README: all listed values are machine-learned estimates of what the stated method would give and should not be cited as calculations or measurements. Some random noise has been added.

ML-HSE06 predicts the binding energy (neutral pair relative to its separate neutral parts, positive if bound) for an extra Cr atom between lattice sites as a nearest neighbour of Pt occupying one Ti site in anatase TiO2 to be 3.2 eV.
Here the impurity-modified work of separation for Cu(001) on ζ-Fe2N-type W2C(111) with S at a coverage of 0.62 ML trapped beneath the film (remark: this method has passed no lab check, and failed one on pairs that react) is given by ML-r2SCAN+rVV10 as 1.6 J/m2.
The entry for Ge containing Mo at an interstitial site attached to the vacancy-dopant cluster B4V records the ML-HSE06 incremental binding energy (separate cluster and interstitial minus the combined complex, all neutral) as 4.41 eV.
For the Mn_i defect where NiGe meets Si(110) (remark: an idealized interface), the segregation energy per dopant atom at the ML-r2SCAN level of theory is -2.44 eV.
The ML-HSE06 prediction for the neutral complex binding energy of Pd at an interstitial site and Br on a host lattice site on neighbouring sites in silicon is 1.76 eV.
The film-substrate work of separation (including relaxation, with the impurity remaining on the surface where it is more stable) that ML-r2SCAN assigns to the Nb(110)-on-Zr-ended CaZrO3(010) (orthorhombic perovskite structure) interface carrying 10.1 P atoms per square nanometre (remark: not checked against measurements) is 0.40 J/m2.
The ML-r2SCAN value of the film-substrate work of separation (including relaxation, with the impurity remaining on the surface where it is more stable) for an overlayer of W(110) on rock salt-type NbN(110) with 8.5 Cr atoms per square nanometre at the buried interface (remark: not checked against measurements) is about 5.06 J/m².
Within the ML-HSE06 approximation, the binding energy (drop in energy from two distant neutral defects to one neutral pair) for a defect pair in zinc-blende ZnS with C at a site normally held by S next to the Br_S substitutional defect takes the value 3.1 eV.
In this work, the relaxed separation work (lower of the values for leaving the impurity on the film or on the substrate) for YF3(001) (β-YF3 structure) coated with Ru(0001), with 4.6 atoms of B per square nanometre at the boundary (remark: this method failed a lab check: a work of adhesion's change between two substrates) at the ML-r2SCAN+rVV10 level is about 1.2 J/m2.
For Pt at an interstitial site adjacent to S at a site normally held by Se in ZnSe, the ML-HSE06 association energy (energy released on pairing, with all species neutral) is 0.77 eV.
For the pair binding energy (neutral charge states, negative if unbound) for the In-on-N substitution directly beside Bi at a site normally held by O in Si2N2O (Cmc21), the ML-HSE06 value is 1.7 eV.
With the ML-HSE06 functional, the interstitial trapping energy (energy before capture minus energy after, neutral charge states throughout) for one Ru atom in an interstitial position attached to the vacancy-dopant cluster As3V in germanium works out to 2.29 eV.
The entry for the Sc interstitial and one W atom in place of a host Ti atom in adjacent positions in the anatase TiO2 lattice records the ML-HSE06 neutral-pair binding energy (positive when the pair is more stable than its separate neutral parts) as about 1.6 eV.
Question: For the nearest-neighbour configuration of one W atom in an interstitial position and an extra N atom between lattice sites in zinc-blende AlAs (remark: all defects neutral), what is the defect-defect binding energy in ML-HSE06? Answer: 2.33 eV.
According to ML-HSE06, the neutral-pair binding energy for substitutional Bi on the Ge site with a single Bi atom replacing Ge as its nearest neighbour in SiGe equals about 0.16 eV.
The ML-HSE06 functional places the pair stabilization energy (energy saved by combining two neutral defects into a neutral complex) for an interstitial Pt atom adjacent to Cd occupying one Si site in SiO2 (P3221) at 7.0 eV.
ML-r2SCAN puts the solute segregation energy (energy with the dopant at its preferred interface site less that with it in the semiconductor) for a substitutional P atom at the boundary between Ge(001) and a film of CaSi (CrB type) (remark: an idealized interface) at -1.3 eV.
